Surrogate-model predictions

Task: estimate the ML-predicted hybrid DFT (HSE06) result for a pair made of carbon at an interstitial site and substitutional beryllium on the silicon site (Cᵢ–Be_{Si}) in zircon (ZrSiO₄) (remark: shallow levels aren't counted).
Answer: (0/-1) charge transition level above the VBM 4.09 eV

Task: estimate the ML-estimated hybrid DFT (HSE06) result for a pair made of iron at an interstitial site and fluorine at an interstitial site (Feᵢ–Fᵢ) in c-elemental silicon (remark: shallow levels aren't counted).
Answer: (+2/+1) charge transition level above the VBM 0.1 eV

Q: What does ML-hybrid DFT (HSE06) give for a pair made of substitutional molybdenum on the tin site and substitutional barium on the tin site (Mo_{Sn}–Ba_{Sn}) in cassiterite (tin(IV) oxide) (remark: shallow levels aren't counted)?
A: The (+1/0) charge transition level above the VBM is 0.67 eV.

Task: estimate the ML-predicted hybrid DFT (HSE06) result for a pair made of a silicon vacancy and substitutional beryllium on the silicon site (V_{Si}–Be_{Si}) in β-trisilicon tetranitride (remark: shallow levels aren't counted).
Answer: (-3/-4) charge transition level above the VBM 2.69 eV

Q: What does ML-predicted hybrid DFT (HSE06) give for Nb on Hf's site next to Ta on Hf's site in monoclinic HfO2 (P21/c) (remark: shallow levels aren't counted)?
A: The (+1/0) charge transition level above the VBM is 4.25 eV.

Q: What does ML-predicted hybrid DFT (HSE06) give for a pair made of substitutional tellurium on the nitrogen site and substitutional beryllium on the gallium site (Te_{N}–Be_{Ga}) in alpha-gallium mononitride (remark: shallow levels aren't counted)?
A: The (+2/+1) charge transition level above the VBM is 0.41 eV.

Q: What does ML-predicted hybrid DFT (HSE06) give for a pair made of substitutional manganese on the indium site and an indium-on-phosphorus antisite defect (Mn_{In}–In_{P}) in zinc-blende indium monophosphide (remark: shallow levels aren't counted)?
A: The (-1/-2) charge transition level above the VBM is 1.26 eV.

Q: What does ML-hybrid DFT (HSE06) give for a pair made of substitutional silicon on the tin site and substitutional manganese on the tin site (Si_{Sn}–Mn_{Sn}) in alpha-tin(II) oxide (remark: shallow levels aren't counted)?
A: The (+1/0) charge transition level above the VBM is 0.21 eV.

Task: estimate the ML-estimated hybrid DFT (HSE06) result for a pair made of substitutional niobium on the gallium site and substitutional lithium on the gallium site (Nb_{Ga}–Li_{Ga}) in monoclinic gallium sesquioxide (remark: shallow levels aren't counted).
Answer: (+1/0) charge transition level above the VBM 0.88 eV

Q: What does estimated hybrid DFT (HSE06) give for a pair made of copper at an interstitial site and substitutional nitrogen on the oxygen site (Cuᵢ–N_{O}) in α-quartz silicon(IV) oxide (remark: shallow levels aren't counted)?
A: The (0/-2) charge transition level above the VBM is 6.98 eV.

Q: What does ML-predicted hybrid DFT (HSE06) give for a pair made of substitutional lanthanum on the aluminum site and substitutional silver on the aluminum site (La_{Al}–Ag_{Al}) in cubic aluminium arsenide (remark: shallow levels aren't counted)?
A: The (-1/-2) charge transition level above the VBM is 1.16 eV.

Q: What does ML-predicted hybrid DFT (HSE06) give for a pair made of substitutional carbon and substitutional bromine (C_{Ge}–Br_{Ge}) in alpha-germanium (remark: shallow levels aren't counted)?
A: The (+1/0) charge transition level above the VBM is 0.61 eV.